Compound & System & Theory & Remark & Result \\
\hline
amorphous Si$_{28.8}$Y$_{6.3}$O$_{60.3}$N$_{4.5}$ & - & ML-r2SCAN & a learned potential made the glass & formation energy -2.89 eV/atom \\
periclase (MgO) & Li at the Mg position & ML-HSE06 & further charges may be stable & transition level above valence band (0/-1) 0.36 eV \\